Calculated results with some random noise added

bixbyite In2O3, F_O-Mo_In complex by approximate HSE06 → binding energy (positive if they attract) (F_O(+1) + Mo_In(+3) → F_O–Mo_In(+4)) -1.64 eV
rutile SnO2, substitutional Al on the Sn site adjacent to substitutional Ta on the Sn site by approximate HSE06 → defect-pair binding energy for Al_Sn(-1) + Ta_Sn(+1) → Al_Sn–Ta_Sn(0) 0.33 eV
cubic Y2O3 (Ia-3), nearest-neighbor pair of a H_i interstitial and a N atom occupying an O site by approximate HSE06 (remark: the host may rearrange around N_O–H_i(+5); N_O–H_i(+5) may not be converged) → transition level above valence band (+5/+4) 0.67 eV
InGaZnO4 (P2/m), F on the O site next to interstitial F, an ordered alloy by approximate HSE06 (remark: F_i can rearrange into a lower defect) → energy lowering upon pairing, F_O(+1) + F_i(-1) → F_O–F_i(0) 0.95 eV
bixbyite Sc2O3, Al_i carrying total charge +3 by approximate r2SCAN → long-range migration barrier (in all three dimensions) 1.75 eV
diamond cubic Si (Fd-3m), interstitial vanadium (V, which isn't a vacancy) by approximate HSE06 hybrid DFT → donor ionization energy (+/0) 0.16 eV
4H-SiC, F at an interstitial site in the first coordination shell of the Ge-on-Si substitution by approximate HSE06 → +1/-1 ionization level above the VBM 0.87 eV
zircon-type ZrSiO4, empty Si lattice site and the O vacancy on neighbouring sites by approximate HSE06 (remark: v_O–v_Si can rearrange into a lower defect; v_Si can rearrange into a lower defect) → binding energy of the complex formed via v_O(+1) + v_Si(-4) → v_O–v_Si(-3) 3.22 eV
tetragonal SrTiO3 (I4/mcm), Al on the Ti sublattice adjacent to a single Sc atom replacing Ti by approximate HSE06 (remark: sensitive to the host's soft mode; the perfect host can distort, which the reference lacks; the host may rearrange around Al_Ti–Sc_Ti(0)) → reaction energy gain for Al_Ti(+1) + Sc_Ti(-1) → Al_Ti–Sc_Ti(0) 0.68 eV
monoclinic HfO2, substitutional Sn on the Hf sublattice paired with interstitial Li by approximate HSE06 → binding energy with pair and constituents neutral 0.53 eV
wurtzite GaN, Fe substituting for Ga next to a missing Ga atom by approximate HSE06 → energy lowering upon pairing, Fe_Ga(0) + v_Ga(0) → Fe_Ga–v_Ga(0) 0.55 eV
wurtzite ZnO, Cl at an O site paired with Cl at an O site by approximate HSE06 → binding energy at E_F = the conduction band's bottom -0.82 eV